Estimates for ideal, clean interfaces

Within estimated r2SCAN+rVV10, C15 NdMg₂(100)/hexagonal NbN(101̄2) is found to have a work of separation of 3.62 J/m².
Within estimated r2SCAN+rVV10, I4/mmm TaNi2(001) on P63/mcm Ti5Si3(0001) is found to have a work of separation of 4.07 J/m².
the AgMg(110)/monoclinic tungsten trioxide-structured WO₃(001) interface was studied in estimated r2SCAN+rVV10 (remark: this method failed a lab check: a work of adhesion's change between two substrates), where its work of separation equals 1.43 J/m².
Within estimated r2SCAN+rVV10, hexagonal WC(101̄0)/D03 LaMg₃(110) is found to have a work of separation of 3.27 J/m².
Within estimated r2SCAN+rVV10, fcc Pd(100)/cuprite Cu₂O(111) (remark: this method failed a lab check: work of separation) is found to have a work of separation of 2.19 J/m².
Within estimated r2SCAN+rVV10, α-Al(111)/orthorhombic P₂O₅(100) (remark: this method failed a lab check: work of separation) is found to have a work of separation of 0.32 J/m².
CsCl-type ThTe(110)/tetragonal Cu₂HgGeS₄(110) was studied in estimated r2SCAN+rVV10 (remark: this method failed a lab check: work of separation), where its work of separation equals 1.94 J/m².
Within estimated r2SCAN+rVV10, hexagonal Sc₅Ge₃(101̄0)/perovskite CaSnO₃(001) (remark: this method failed a lab check: work of separation) is found to have a work of separation of 3.65 J/m².
Within estimated r2SCAN+rVV10, the Ga(010)/rock salt-structured NbC(110) interface (remark: this method has passed no lab check, and failed one on pairs that react) is found to have a work of separation of 2.8 J/m².
Within estimated r2SCAN+rVV10, cubic Fe(111)/AlB2-type YSi₂(101̄1) is found to have a work of separation of 3.35 J/m².
Within estimated r2SCAN+rVV10, Pm-3m Cu3Au(110) on P4/mbm Nb3B2(110) is found to have a work of separation of 3.91 J/m².
Pm-3n W(110) on Pnnm Zr2Se(100) was studied in estimated r2SCAN+rVV10, where its work of separation equals 2.82 J/m².